Estimated by a model fitted to DFT

At the ML-predicted r²SCAN+rVV10 level, a Zr (10$\bar{1}$0) (P6$_3$/mmc)/Pd$_4$S (001) (P$\bar{4}$2$_1$c) stack shows a work of separation of 5.03 J/m².
At the ML-predicted r²SCAN+rVV10 level, F-43m BeTe(110) on P21/c SrNb2O6(010) shows a work of separation of 0.8 J/m².
At the ML-predicted r²SCAN+rVV10 level, a NiAl (111) (Pm$\bar{3}$m)/K$_2$PdCl$_4$ (100) (P4/mmm) stack (remark: this method failed a lab check: work of separation) shows a work of separation of 0.85 J/m².
According to ML-predicted r²SCAN+rVV10, LiCl (001) with a Ru (0001) overlayer (remark: this method failed a lab check: a work of adhesion's change between two substrates) has a work of separation of 0.53 J/m².